Machine-learning estimates, not calculations

ML-predicted r2SCAN+rVV10 gives P63/mmc Zr(10-10) on Pnma BaH2(100) (remark: this method failed a lab check: work of separation) a work of separation W<sub>sep</sub> of 1.67 J m-2.
ML-predicted r2SCAN+rVV10 predicts that Pm-3m LaPb3(110) on Fm-3m CaF2(111) (remark: this method failed a lab check: work of separation) has a work of separation W<sub>sep</sub> of 0.52 J m-2.
ML-predicted r2SCAN+rVV10 gives cubic TbHg(110) on an orthorhombic Nb<sub>3</sub>B<sub>4</sub>(101) substrate a work of separation W<sub>sep</sub> of 3.15 J m-2.
ML-predicted r2SCAN+rVV10 predicts that R-3m CsICl2(01-12) on Fd-3m Si(110) has a work of separation W<sub>sep</sub> of 1.5 J m-2.
ML-predicted r2SCAN+rVV10 predicts that cubic Pd<sub>3</sub>Sn(111) on a rhombohedral GeSb<sub>2</sub>Te<sub>4</sub>(0001) substrate (remark: this method failed a lab check: work of separation) has a work of separation W<sub>sep</sub> of 1.03 J m-2.
ML-predicted r2SCAN+rVV10 gives orthorhombic PtGe(011) on a hexagonal Ho(10-10) substrate a work of separation W<sub>sep</sub> of 3.72 J m-2.
ML-predicted r2SCAN+rVV10 predicts that rhombohedral Y<sub>2</sub>C(10-14) on a rhombohedral LaAlO<sub>3</sub>(01-12) substrate (remark: this method failed a lab check: work of separation) has a work of separation W<sub>sep</sub> of 1.52 J m-2.
ML-predicted r2SCAN+rVV10 gives orthorhombic SrSn(010) on a rhombohedral BaTiF<sub>6</sub>(11-20) substrate (remark: this method failed a lab check: work of separation) a work of separation W<sub>sep</sub> of 0.67 J m-2.
ML-predicted r2SCAN+rVV10 gives cubic ThSe(100) on a tetragonal Zr<sub>2</sub>Si(101) substrate a work of separation W<sub>sep</sub> of 2.13 J m-2.
ML-predicted r2SCAN+rVV10 predicts that cubic V<sub>3</sub>Ge(100) on a tetragonal Cu<sub>2</sub>ZnSnS<sub>4</sub>(001) substrate (remark: this method failed a lab check: work of separation) has a work of separation W<sub>sep</sub> of 3.02 J m-2.
ML-predicted r2SCAN+rVV10 predicts that cubic Mg<sub>2</sub>Si(110) on a rhombohedral BiAlO<sub>3</sub>(11-20) substrate has a work of separation W<sub>sep</sub> of 2.28 J m-2.
ML-predicted r2SCAN+rVV10 predicts that cubic Pd(110) on a tetragonal Ga<sub>2</sub>AsP(112) [zincblende (110)] substrate (remark: this method failed a lab check: work of separation) has a work of separation W<sub>sep</sub> of 3.12 J m-2.
ML-predicted r2SCAN+rVV10 predicts that I4/mcm W5Si3(110) on I4/mcm Ir3Si(101) has a work of separation W<sub>sep</sub> of 4.99 J m-2.
ML-predicted r2SCAN+rVV10 predicts that cubic LaCd(111) on a cubic NdMg<sub>2</sub>(111) substrate has a work of separation W<sub>sep</sub> of 1.79 J m-2.
ML-predicted r2SCAN+rVV10 gives hexagonal ThIr<sub>5</sub>(10-10) on a tetragonal SrZnF<sub>4</sub>(101) substrate (remark: this method failed a lab check: work of separation) a work of separation W<sub>sep</sub> of 1.99 J m-2.
ML-predicted r2SCAN+rVV10 gives tetragonal Zr<sub>3</sub>Te(110) on a cubic KH(100) substrate (remark: this method failed a lab check: work of separation) a work of separation W<sub>sep</sub> of 1.07 J m-2.
ML-predicted r2SCAN+rVV10 gives trigonal SrMg<sub>2</sub>As<sub>2</sub>(0001) on a cubic SiGe(110) substrate a work of separation W<sub>sep</sub> of 0.97 J m-2.
ML-predicted r2SCAN+rVV10 gives monoclinic ZrMo<sub>2</sub>O<sub>8</sub>(20-1) on an orthorhombic Cu<sub>2</sub>CdSiSe<sub>4</sub>(010) substrate a work of separation W<sub>sep</sub> of 0.52 J m-2.
ML-predicted r2SCAN+rVV10 gives cubic Cu<sub>3</sub>VSe<sub>4</sub>(110) on a rhombohedral NaHoS<sub>2</sub>(10-14) substrate a work of separation W<sub>sep</sub> of 0.66 J m-2.
ML-predicted r2SCAN+rVV10 gives hexagonal CoSn(10-10) on a cubic HoHg(100) substrate a work of separation W<sub>sep</sub> of 3.12 J m-2.
ML-predicted r2SCAN+rVV10 predicts that orthorhombic Ru<sub>5</sub>Si<sub>3</sub>(010) on a trigonal Ta<sub>2</sub>C(01-11) substrate has a work of separation W<sub>sep</sub> of 4.12 J m-2.
ML-predicted r2SCAN+rVV10 predicts that tetragonal Hf<sub>3</sub>Si<sub>2</sub>(100) on a cubic LaH<sub>2</sub>(111) substrate has a work of separation W<sub>sep</sub> of 1.79 J m-2.
ML-predicted r2SCAN+rVV10 gives tetragonal V<sub>5</sub>Si<sub>3</sub>(110) on a cubic HfRu(110) substrate a work of separation W<sub>sep</sub> of 4.25 J m-2.
ML-predicted r2SCAN+rVV10 predicts that orthorhombic Zr<sub>3</sub>AlN(021) on a cubic ZnSe(110) substrate (remark: this method failed a lab check: work of separation) has a work of separation W<sub>sep</sub> of 1.88 J m-2.